At the ML model of a dielectric-dependent hybrid+SOC level, the β-(InxGa1−x)2O3 (x = 0.125)/β-AlInxGa1−xO3 (x = 0.5) heterojunction, coherently strained to (001)-oriented β-Al0.5Ga1.5O3 (remark: this method failed a lab check) shows a valence band discontinuity ΔE_v (positive if higher in the first layer) of -0.05 eV.
According to an ML model of a dielectric-dependent hybrid+SOC, the SrZrxTi1−xO3 (x = 0.5)/strontium hafnate heterojunction, coherently strained to (001)-oriented KTaO3 (remark: this method failed a lab check) has a valence band discontinuity ΔE_v (positive if higher in the first layer) of 0.28 eV.